Surrogate-model predictions

Task: estimate the ML-predicted HSE06 result for substitutional N on the C site with a single F atom replacing C as its nearest neighbour in diamond (C) (remark: shallow levels aren't counted).
Answer: ε(+1/0) measured down from the conduction band edge 3.68 eV

Task: estimate the estimated HSE06 result for a complex of a silicon atom occupying a hafnium site and a Li_i interstitial in monoclinic HfO2 (remark: shallow levels aren't counted).
Answer: transition level below conduction band (0/-1) 1.06 eV

Task: estimate the estimated HSE06 result for interstitial Cr paired with an extra H atom between lattice sites at nearest-neighbour distance in Ge-I (remark: shallow levels aren't counted).
Answer: depth of the +1/0 level below the CBM 0.32 eV

Task: estimate the surrogate HSE06 result for Sr at a Mo site paired with an O_i interstitial in 2H-MoS2 (P63/mmc) (remark: shallow levels aren't counted).
Answer: transition level below conduction band (0/-1) 0.88 eV

Task: estimate the ML-predicted HSE06 result for an extra Cl atom between lattice sites and the Mg-on-Be substitution on neighbouring sites in α-BeO (remark: shallow levels aren't counted).
Answer: charge transition level (-1/-3) below the conduction band minimum 0.61 eV

Q: What does estimated HSE06 give for La on Ga's site next to Na on Ga's site in InGaZnO4 (P2/m) (an ordered alloy) (remark: shallow levels aren't counted)?
A: The charge transition level (+1/0) below the conduction band minimum is 2.53 eV.

Task: estimate the ML-HSE06 result for the Cl_As substitutional defect adjacent to N on the As sublattice in zinc-blende AlAs (F-43m) (remark: shallow levels aren't counted).
Answer: E_C − ε(+1/0) 0.74 eV

Task: estimate the estimated HSE06 result for a single La atom replacing B directly beside substitutional Cl on the As site in zinc-blende BAs (remark: shallow levels aren't counted).
Answer: energy of the +1/0 transition below the conduction band bottom 0.76 eV

Q: What does ML-estimated HSE06 give for the Zr-on-Sn substitution immediately neighbouring the N-on-O substitution in rutile SnO2 (P42/mnm) (remark: shallow levels aren't counted)?
A: The +2/0 level below the conduction band minimum is 1.88 eV.

Task: estimate the ML-estimated HSE06 result for Ge substituting for Zr next to a Cu_i interstitial in monoclinic ZrO2 (remark: shallow levels aren't counted).
Answer: depth of the -1/-3 level below the CBM 0.21 eV

Q: What does surrogate HSE06 give for C on the O sublattice and substitutional La on the Hf site on neighbouring sites in zircon-type HfSiO4 (remark: shallow levels aren't counted)?
A: The energy of the +1/0 transition below the conduction band bottom is 4.06 eV.

Q: What does estimated HSE06 give for Fe substituting for Al immediately neighbouring the As_Al substitutional defect in wurtzite AlN (remark: shallow levels aren't counted)?
A: The depth of the -1/-3 level below the CBM is 0.26 eV.

Q: What does ML-predicted HSE06 give for one Cu atom in an interstitial position and Ca at a site normally held by Ce on neighbouring sites in ceria (CeO2) (Fm-3m) (remark: shallow levels aren't counted)?
A: The depth of the +2/+1 level below the CBM is 2.98 eV.

Q: What does surrogate HSE06 give for the Se_O substitutional defect directly beside a vacancy left by a missing O atom in wurtzite ZnO (P63mc) (remark: shallow levels aren't counted)?
A: The charge transition level (+2/0) below the conduction band minimum is 0.9 eV.

Task: estimate the ML-predicted HSE06 result for one Cu atom in place of a host Zn atom as a nearest neighbour of one N atom in an interstitial position in zinc-blende ZnS (remark: shallow levels aren't counted).
Answer: +1/0 thermodynamic level below the CBM 2.64 eV

Q: What does ML-estimated HSE06 give for a Co_i interstitial beside P substituting for Hf in Hf0.5Zr0.5O2 in hafnia's polar orthorhombic form, with Hf and Zr in alternate (001) planes (remark: shallow levels aren't counted)?
A: The transition level below conduction band (+4/+3) is 4.02 eV.

Q: What does estimated HSE06 give for the Ti_In-O_i complex in zinc-blende InP (remark: shallow levels aren't counted)?
A: The E_C − ε(+1/0) is 0.25 eV.